Estimated by a model fitted to DFT

R-3c InF3(01-12) on C2/m Ga2O3(100) was studied in surrogate r²SCAN+rVV10, where its work of separation equals 0.61 J/m².

Within surrogate r²SCAN+rVV10, a film of Rh(111) on rhombohedral trifluoride-structured AlF3(11−20) (remark: this method failed a lab check: a work of adhesion's change between two substrates) is found to have a work of separation of 0.3 J/m².

the δ-NbN(100)/cubic LuRh2(110) interface was studied in surrogate r²SCAN+rVV10, where its work of separation equals 2.92 J/m².

Within surrogate r²SCAN+rVV10, I4/mmm NbGa3(001) on P63/mmc LiNbO2(0001) (remark: this method failed a lab check: work of separation) is found to have a work of separation of 0.84 J/m².

the δ-UO3(110)/cubic MgAl2O4(100) interface was studied in surrogate r²SCAN+rVV10, where its work of separation equals 2.12 J/m².

the hexagonal LiPd(10-10)/rock-salt KI(100) interface was studied in surrogate r²SCAN+rVV10 (remark: this method failed a lab check: work of separation), where its work of separation equals 0.69 J/m².

Within surrogate r²SCAN+rVV10, the cubic ZrRh3(100)/tetragonal Ba3TiS5(001) interface (remark: this method failed a lab check: work of separation) is found to have a work of separation of 1.54 J/m².

the tetragonal KrF2(101)/monoclinic Ga2O3(100) interface was studied in surrogate r²SCAN+rVV10, where its work of separation equals 0.23 J/m².

Within surrogate r²SCAN+rVV10, the cubic HfN(100)/rhombohedral Bi4Te3(01-15) interface (remark: this method failed a lab check: work of separation) is found to have a work of separation of 1.4 J/m².

the fcc Pd(111)/tetragonal Ni2B(110) interface was studied in surrogate r²SCAN+rVV10, where its work of separation equals 3.94 J/m².

Within surrogate r²SCAN+rVV10, V(110) on N-ended TaN(11−21) (ε-TaN structure) (remark: this method has passed no lab check, and failed one on pairs that react) is found to have a work of separation of 4.8 J/m².

Within surrogate r²SCAN+rVV10, the 1T-PtTe2(0001)/hexagonal LaSeF(0001) interface (remark: this method failed a lab check: work of separation) is found to have a work of separation of 0.54 J/m².

the C15 ScNi2(110)/hexagonal LiPd(10-10) interface was studied in surrogate r²SCAN+rVV10, where its work of separation equals 3.73 J/m².

Within surrogate r²SCAN+rVV10, P63/mmc Re(0001) on P4/nmm BaHI(001) (remark: this method failed a lab check: work of separation) is found to have a work of separation of 0.64 J/m².

the tetragonal YSi2(001)/tetragonal SrHCl(001) interface was studied in surrogate r²SCAN+rVV10 (remark: this method failed a lab check: work of separation), where its work of separation equals 0.55 J/m².

Pm-3m VRh3(111) on Pmmn Cu3Al(100) was studied in surrogate r²SCAN+rVV10, where its work of separation equals 4.46 J/m².

the cubic SrMg(110)/cubic FeNi3(110) interface was studied in surrogate r²SCAN+rVV10, where its work of separation equals 2.65 J/m².

the trigonal Ti2O(01-11)/tetragonal CuAu(001) interface was studied in surrogate r²SCAN+rVV10, where its work of separation equals 3.09 J/m².

the orthorhombic W2C(101)/trigonal SrMg2N2(0001) interface was studied in surrogate r²SCAN+rVV10 (remark: this method failed a lab check: work of separation), where its work of separation equals 2.8 J/m².

the L12 CuAu3(110)/fcc Cu(111) interface was studied in surrogate r²SCAN+rVV10, where its work of separation equals 2.72 J/m².

Within surrogate r²SCAN+rVV10, P42/mnm MoO2(101) on Pmmn TaNi3(100) is found to have a work of separation of 3.11 J/m².

a film of Mo(110) on α-MoB-structured WB(110) was studied in surrogate r²SCAN+rVV10 (remark: this method has passed no lab check, and failed one on pairs that react), where its work of separation equals 4.61 J/m².

Within surrogate r²SCAN+rVV10, the tetragonal Ta2Si(101)/cubic CoAl(100) interface is found to have a work of separation of 5.46 J/m².

the fluorite-type PtIn2(110)/post-perovskite CaPtO3(110) interface was studied in surrogate r²SCAN+rVV10 (remark: this method failed a lab check: work of separation), where its work of separation equals 2.36 J/m².